Machine-learning estimates, not calculations

- polar orthorhombic HfO2, diffusion of interstitial Pd, 2+ charge state: surrogate r²SCAN migration barrier 2.13 eV
- orthorhombic NiSi, v(Si)-mediated Mn(Si) diffusion: ML-estimated r²SCAN migration barrier 1.8 eV
- AlAs, v(As)-mediated C(As) diffusion, neutral charge state: ML-predicted HSE06 migration barrier 2.62 eV
- hcp Ti, v(Ti)-mediated Hf(Ti) diffusion: surrogate r²SCAN migration barrier 0.68 eV